# Properties predicted by machine learning for known or invented materials (not calculations)

With ML-DFT-r2SCAN, we obtain for the (10-10) surface of Hf6NiTe2 [P-62m] an E_vac − EF of 3.8 eV.

Calculations on the (01-11) surface of Y3N [P3m1] with ML-DFT-r2SCAN yield an E_vac − EF of 3.0 eV.